trigonal Zr₂Ni₃ZnAu₂ (P3m1, trigonal)
functional: ML-r2SCAN
elastic stiffness constant C44: 50.4 GPa

monoclinic Cd₂ZnSe₃ (Cc, monoclinic)
functional: ML-r2SCAN+rVV10
elastic stiffness constant C44: 16.8 GPa

rhombohedral Mn₆W (R3̄, rhombohedral)
functional: ML-r2SCAN
elastic stiffness constant C44: 66.2 GPa

Nb6CuRu (C2)
functional: ML-r2SCAN
elastic stiffness constant C44: 60.8 GPa

monoclinic Ba₃Ca₂B₄Ir₉Pd₄ (P2/m, monoclinic)
functional: ML-r2SCAN
elastic stiffness constant C44: 52.0 GPa

orthorhombic Ti₅Zn₆Ni₄Au₁₅ (Amm2, orthorhombic)
functional: ML-r2SCAN
elastic stiffness constant C44: 48.8 GPa

monoclinic Hf₂S₃ (C2/m, monoclinic)
functional: ML-r2SCAN
elastic stiffness constant C44: 65.8 GPa

orthorhombic Sn₂Pt₃Si₅ (Pmma, orthorhombic)
functional: ML-r2SCAN
elastic stiffness constant C44: 60.4 GPa

Zr5Zn4Ga (P4/mmm)
functional: ML-r2SCAN
elastic stiffness constant C44: 73.8 GPa

Ag2TlGaS4 (I-4)
functional: ML-r2SCAN
elastic stiffness constant C44: 19.5 GPa

monoclinic Ca₄Zr₃TiO₁₂ (Cm, monoclinic)
functional: ML-r2SCAN
elastic stiffness constant C44: 82.3 GPa

cubic KHf₃O₄ (Pm3̄n, cubic)
functional: ML-r2SCAN
elastic stiffness constant C44: 80.4 GPa